These calculated values have been blurred a little, so none is exact.

Going by approximate HSE06+SOC, the ΔE_seg (bulk reference) for an amorphous Ti0.50Si0.50 contact on Si (sample 3) with B in place of the Si atom at site 2 in the film (adjacent to 4 Ti and 4 Si) should be about -0.5 eV.
In this work, the ΔE_seg (bulk reference) for As for Si in plane 1 (site 4, with 4 Ti and 3 Si as neighbours) at a contact of amorphous Ti0.50Si0.50 on Si, sample 1 at the approximate HSE06+SOC level is -0.9 eV.
Result for the Ir Σ5(310) GB with P inserted into cavity 1, approximate r2SCAN (Ansatz, on a learned potential's structure, mesh ang: 32) level, per-defect segregation energy: -2.87 eV.
Modelling silicon contacted by amorphous Co0.50Si0.50 (sample 3) with Ga in place of Si at site 4 of plane 3 (4 neighboring Si atoms) with approximate r2SCAN (VASP, relaxed), one finds that the ΔE_seg (bulk reference) is -0.5 eV.
The entry for Bi in place of P at the interface of In0.5Al0.5P on In0.5Ga0.5P(001) (1.55×10¹⁴ per cm²) records the approximate HSE06 energy on the P site in the first atomic layer of In0.5Ga0.5P relative to the main interface site as about 0.1 eV.
Within the approximate r2SCAN+rVV10 with HSE06 band edges approximation, the Ec − EF at the interface for Cu3Au(111) (Pm-3m) on PbO(100) (Pbcm) (remark: this method failed a lab check: a barrier's change between two metals on one substrate) takes the value 0.93 eV.
Within the approximate r2SCAN+rVV10 with HSE06 band edges approximation, the CBO (ZrSe3 relative to Cu2WS4) for the 2D heterostructure ZrSe3/Cu2WS4 takes the value about -0.4 eV.
As for GaAs0.1875Sb0.8125/GaAs0.0625Sb0.9375 on AlP0.1875Sb0.8125(001), the VBO (GaAs0.1875Sb0.8125 relative to GaAs0.0625Sb0.9375) with approximate HSE06+SOC comes out at -0.31 eV.
If approximate r2SCAN is used for La on Zr's site next to a vacancy of O in ZrSiO4 (I41/amd), the resulting pairing energy (positive means attraction) for (La_Zr–V_O)[2-] from La_Zr[1-] + V_O[1-] is about 0.5 eV.
We consider largely disordered Ir3Tl on amorphous ZrO2 with 7 O/nm² between them (remark: a learned potential made the glass; doubtful), for which the approximate r2SCAN with HSE06 band edges EF − Ev at the interface is 2.6 eV.
In the case of a Ni3P(101) (I-4)/As2O5(110) (P212121) stack (remark: this method failed a lab check: work of separation), the W_sep from approximate r2SCAN+rVV10 is 1.30 J/m^2.
